Machine-learning estimates, not calculations

Q: What does estimated r2SCAN+rVV10 give for P4/mmm TaRu(110) on P63/mmc Mg(10-10)?
A: The work of separation is 2.79 J/m².

Q: What does estimated r2SCAN+rVV10 give for Fd-3m Bi2Ru2O7(111) on P-3m1 PdTe2(0001)?
A: The work of separation is 0.78 J/m².

Q: What does estimated r2SCAN+rVV10 give for Hf3Si2(100)/ZrN(100)?
A: The work of separation is 2.71 J/m².

Task: estimate the estimated r2SCAN+rVV10 result for Im-3m V(100) on I-4 ZnIn2Te4(100) (remark: this method failed a lab check: work of separation).
Answer: work of separation 1.95 J/m²